Machine-learning estimates, not calculations

- Pm-3m TmIn3(111) on P63/mmc Er(0001): surrogate r²SCAN+rVV10 interface separation energy 2.45 J m-2
- Hf2Te(100) on CoSn2(101): surrogate r²SCAN+rVV10 interface separation energy 1.5 J m-2
- Ta(110)/Ti-terminated PbTiO3(100) interface: surrogate r²SCAN+rVV10 (remark: this method failed a lab check: a work of adhesion's change between two substrates) work of interfacial separation per unit area 2.69 J m-2
- SrS2(112) on NaInSe2(10-14): surrogate r²SCAN+rVV10 interface separation energy 0.61 J m-2
- Ag(111) on Sb2Te2Se(0001): surrogate r²SCAN+rVV10 (remark: this method failed a lab check: work of separation) interface separation energy 0.67 J m-2
- I4mm Pb2ZrTiO6(100) [perovskite (110)] on R-3m NaInS2(10-14): surrogate r²SCAN+rVV10 interface separation energy 0.76 J m-2
- Im-3m Cr(100) on R3m NiS(11-20): surrogate r²SCAN+rVV10 interface separation energy 3.73 J m-2
- PmPo(100) on ScPdSb(110): surrogate r²SCAN+rVV10 (remark: this method failed a lab check: work of separation) interface separation energy 1.33 J m-2
- Cmcm NiB(010) on P63mc CdBr2(0001) [4H polytype]: surrogate r²SCAN+rVV10 (remark: this method failed a lab check: work of separation) interface separation energy 0.3 J m-2
- IrGe4(0001) on Ta(100): surrogate r²SCAN+rVV10 interface separation energy 4.25 J m-2
- Zr5Al3C(10-11) on RbO(011): surrogate r²SCAN+rVV10 (remark: this method failed a lab check: work of separation) interface separation energy 1.05 J m-2
- Ti(10-10) on SiS2(010): surrogate r²SCAN+rVV10 (remark: this method failed a lab check: work of separation) interface separation energy 2.14 J m-2
- Pm(0001) on BaS(100): surrogate r²SCAN+rVV10 (remark: this method failed a lab check: work of separation) interface separation energy 0.9 J m-2
- PdGe(011) on CrB(010): surrogate r²SCAN+rVV10 interface separation energy 2.91 J m-2
- P6/mmm LaCu2(0001) on Fd-3m YPt2(111): surrogate r²SCAN+rVV10 interface separation energy 3.08 J m-2
- TiAl(101)/Zr-terminated SrZrO3(010) interface: surrogate r²SCAN+rVV10 (remark: this method failed a lab check: a work of adhesion's change between two substrates) work of interfacial separation per unit area 1.56 J m-2